Estimates for ideal, clean interfaces

{"formula": "Pd₇Se₄(110) (P2₁2₁2)/ScPt(110) (Pm3̄m)", "xc": "ML-estimated r2SCAN+rVV10", "work of separation [J/m²]": 2.6}
{"formula": "Al(100) (Fm3̄m)/PaN(100) (Fm3̄m)", "xc": "ML-estimated r2SCAN+rVV10", "work of separation [J/m²]": 2}
{"formula": "Pnma SrZrO3(101) on P4/nmm NdOBr(001)", "xc": "ML-estimated r2SCAN+rVV10", "work of separation [J/m²]": 0.4}
{"formula": "P-3m1 La2O3(0001) on Fm-3m TmN(100)", "xc": "ML-estimated r2SCAN+rVV10", "work of separation [J/m²]": 1.1}
{"formula": "AlTi₄N₃(0001) (P6₃/mmc)/GeSe(100) (Pnma)", "xc": "ML-estimated r2SCAN+rVV10", "remark": "this method failed a lab check: work of separation", "work of separation [J/m²]": 3}
{"formula": "TaB₂(101̄2) (P6/mmm)/Ge₂Sb₂Te₅(0001) (P3̄m1)", "xc": "ML-estimated r2SCAN+rVV10", "remark": "this method failed a lab check: work of separation", "work of separation [J/m²]": 1.6}
{"formula": "LiB₃O₅(100) (Pna2₁)/YCrO₃(100) (Pnma)", "xc": "ML-estimated r2SCAN+rVV10", "work of separation [J/m²]": 2}
{"formula": "Cmc21 WP2(010) on I4/mcm Mo5Si3(100)", "xc": "ML-estimated r2SCAN+rVV10", "work of separation [J/m²]": 3.5}